Learned estimates of DFT results for possibly hypothetical materials:

With ML-r2SCAN+rVV10, we obtain for ZnCoGaSe4 (I-4) (at 300 K) a percentage of the inverse lifetime of heat-carrying phonons due to four-phonon collisions of 7.5.
Calculations on the litharge-structured PbO(001)/NiAl(110) interface with ML-r2SCAN+rVV10 yield an equilibrium interface separation d_eq of 2.70 Å.
Calculations on orthorhombic BaCl₂(001) on a tetragonal GeO₂(110) substrate, lattice match 2 with ML-r2SCAN+rVV10 yield an interface dipole (ID) of -1.40 eV.
Calculations on TiV₂Si₂ (Cmcm, orthorhombic) with ML-r2SCAN yield a Debye temperature (Θ_D) of 644 K.
Calculations on Im-3m Na(111) on Fm-3m SrF2(111) with ML-r2SCAN+rVV10 yield a shortest distance across the interface of 2.38 Å.
With ML-r2SCAN, we obtain for SrAgAl (P6₃/mmc, hexagonal) a luminous transmittance T_lum for a 10 nm thin film of 41.4 %.
Calculations on Mg₃Ca₂Ge₂N₆ (C2/c, monoclinic) with ML-r2SCAN yield a r²SCAN energy gap without spin-orbit interaction of 2.68 eV.
Calculations on Cr₃CoN₄ (Pm, monoclinic) with ML-r2SCAN yield a mean acoustic wave velocity of 4.85 km/s.
Calculations on Cr4Fe2Cl12O3 (P4mm) with ML-r2SCAN+U shifted to the HSE06 gap yield a refractive index at 589 nm of 1.99.
With ML-r2SCAN, we obtain for SrLi₃Zn₃Ga₃As₇ (P4̄m2, tetragonal) a polaron binding energy for electrons of 14 meV.
Calculations on KCdCl2F (P21/m) with ML-r2SCAN+rVV10 yield an energy offset between the first and second valence bands of 0.005 eV.
Calculations on Ba₂AcInTe₅ (Cmc2₁, orthorhombic) with ML-r2SCAN with spin–orbit coupling yield an E_g (r2SCAN+SOC) of 0.84 eV.